Output of a DFT surrogate:

With ML-HSE06, we obtain for glassy Si0.96Sc0.04O1.81N0.12 (remark: a learned potential made the glass) an estimated E_g including tail states of 5.33 eV.

With ML-HSE06, we obtain for glassy As18Sb21Te18Se18S25 (at.%) (remark: a learned potential made the glass) an estimated electronic band gap ignoring tail states of 1.81 eV.

With ML-HSE06, we obtain for amorphous Ge26As16Rh16Te32Se10 (remark: a learned potential made the glass) an estimated electronic band gap ignoring tail states of 1.64 eV.

Calculations on amorphous Si85Y15 oxynitride with 29% N with ML-HSE06 (remark: a learned potential made the glass) yield an estimated E_g including tail states of 4.63 eV.

With ML-HSE06, we obtain for glassy Si0.72Y0.18Al0.1O1.28N0.38 (remark: a learned potential made the glass) an estimated E_g including tail states of 4.74 eV.

With ML-HSE06, we obtain for glassy Ga57Si9Te20Se14 (at.%) (remark: a learned potential made the glass) an estimated electronic band gap ignoring tail states of 1.81 eV.

Calculations on glassy La0.92Mg0.08O1.04N0.28 with ML-HSE06 (remark: a learned potential made the glass) yield an estimated E_g including tail states of 3.16 eV.

With ML-HSE06, we obtain for glassy Ge7Si10Se67S16 (at.%) (remark: a learned potential made the glass) an estimated electronic band gap ignoring tail states of 2.52 eV.